Estimates for ideal, clean interfaces

{"formula": "P63/mcm Y5Ge3(10-10) on Cmcm VB(111)", "xc": "ML-predicted r2SCAN+rVV10", "work of separation per unit area [J/m^2]": 3.11}